Q: What does ML-DFT (r2SCAN) give for the Cu3In(0001) surface (P6_3/mmc)?
A: The work function is 4.6 eV.

Q: What does ML-r²SCAN+rVV10 give for amorphous Sn46Ag33Se21 (remark: a learned potential made the glass)?
A: The density is 7.0 g cm⁻³.